Surrogate-model predictions

Q: What does ML-estimated HSE06 give for a pair made of Te substituting for C and B substituting for C in 4H-SiC?
A: The pair binding energy (positive means attraction) for B_C^{1-} + Te_C^{0} -> (B_C-Te_C)^{1-} is 0.42 eV.

Task: estimate the surrogate HSE06 result for S on O's site next to Ti on Zr's site in monoclinic ZrO2 [P21/c].
Answer: pair binding energy (positive means attraction) for neutral pair from neutral constituents 0.64 eV